These calculated values have been blurred a little, so none is exact

monoclinic HfO2, C on O's site next to interstitial Li by approximate HSE06 (remark: at or just beyond a band edge in HSE06) -> -1/-3 charge-state transition energy above the VBM 5.97 eV
Hf0.5Zr0.5O2 in hafnia's polar orthorhombic form, with Hf and Zr in alternate (001) planes, La on Hf's site next to W on Hf's site by approximate HSE06 (remark: some electrons of La_Hf–W_Hf(-4) may be the host's own; some electrons of La_Hf–W_Hf(-5) may be the host's own; La_Hf–W_Hf(-5) may not be converged) -> thermodynamic -4/-5 level above the valence band 5.72 eV
h-BN, Be replacing a B atom next to N at a B site by approximate HSE06 -> thermodynamic charge transition level (0/-1) from the valence band 3.34 eV
wurtzite GaN, substitutional As on the N site next to Mg substituting for Ga by approximate HSE06 (remark: As_N–Mg_Ga(+3) has rearranged away from the named sites; As_N–Mg_Ga can rearrange into a lower defect) -> transition level above valence band (+3/0) 0.58 eV
zinc-blende GaAs, tellurium substituting for arsenic paired with the gallium vacancy by approximate HSE06 -> ε(0/-1) above the valence band maximum 0.14 eV
β-Ga2O3, Sn replacing a Ga atom next to substitutional Ti on the Ga sublattice by approximate HSE06 -> (+2/+1) level measured from the valence band maximum 2.19 eV
hafnon, HfSiO4, La-on-Hf substitution directly beside N at a site normally held by O by approximate HSE06 -> transition level above valence band (-1/-2) 3.36 eV
monoclinic ZrO2, Sr on Zr's site next to interstitial F by approximate HSE06 (remark: Sr_Zr–F_i(-1) can rearrange into a lower defect; the host may rearrange around Sr_Zr–F_i(-1); Sr_Zr–F_i can rearrange into a lower defect) -> -1/-3 charge-state transition energy above the VBM 2.42 eV
zinc-blende ZnSe (F-43m), 1NN complex of Li at a site normally held by Zn with Li on the Zn sublattice by approximate HSE06 -> 0/-2 level relative to the VBM 0.64 eV
wurtzite AlN, Zr at a site normally held by Al and interstitial H on neighbouring sites by approximate HSE06 (remark: at or just beyond a band edge in HSE06) -> transition level above valence band (-1/-2) 6.15 eV
α-Al2O3, vacancy left by a missing O atom directly beside substitutional Si on the Al site by approximate HSE06 (remark: Si_Al–v_O can rearrange into a lower defect) -> E(+2/+1) − E_VBM 3.28 eV
silicon, Ag in place of one Si atom by approximate HSE06 (remark: at or just beyond a band edge in HSE06) -> transition level above valence band (+2/+1) -0.11 eV
MgO (Fm-3m), F on O's site next to Ti on Mg's site by approximate HSE06 -> (+3/+2) level measured from the valence band maximum 2.67 eV
α-quartz SiO2, Mg substituting for Si next to Mg at a Si site by approximate HSE06 (remark: Mg_Si–Mg_Si(-3) may not be converged; Mg_Si–Mg_Si can rearrange into a lower defect) -> transition level above valence band (-2/-3) 4.77 eV
4H-SiC, P on C's site next to a vacancy of Si by approximate HSE06 (remark: P_C–v_Si(-1) can rearrange into a lower defect; P_C–v_Si can rearrange into a lower defect) -> transition level above valence band (-1/-2) 2.43 eV
bulk 2H-MoS2, complex of C substituting for S and the S vacancy by approximate HSE06 -> 0/-1 thermodynamic level (from VBM) 0.89 eV
bulk 2H-WS2, V_S defect immediately neighbouring N substituting for S by approximate HSE06 -> ε(+1/0) referenced to the valence band edge 0.32 eV
cubic Sc2O3 (Ia-3), Al_Sc-H_i complex by approximate HSE06 (remark: Al_Sc–H_i(-1) is lower with its parts further apart) -> position of the +1/-1 level above the VBM 3.99 eV
rhombohedral LaAlO3 (R-3c), H interstitial adjacent to substitutional F on the O site by approximate HSE06 -> +2/0 ionization level above the VBM 3.46 eV
hexagonal La2O3, nearest-neighbour configuration of a single O interstitial and substitutional Zr on the La site by approximate HSE06 -> +2/+1 level relative to the VBM 0.82 eV
InGaZnO4 (P2/m), 1NN complex of a vacancy on the Ga sublattice with Li on the Zn sublattice, an ordered alloy by approximate HSE06 (remark: Li_Zn–v_Ga(-3) can rearrange into a lower defect; Li_Zn–v_Ga(-4) can rearrange into a lower defect; Li_Zn–v_Ga(-4) may not be converged; Li_Zn–v_Ga can rearrange into a lower defect) -> -3/-4 ionization level above the VBM 2.76 eV
ZrSiO4 (I41/amd), Y substituting for Zr paired with Y in place of one Zr atom by approximate HSE06 -> transition level above valence band (0/-1) 0.84 eV
Cu2O (Pn-3m), Zn_Cu-H_i complex by approximate HSE06 -> transition level for +2/+1 relative to the VBM 0.4 eV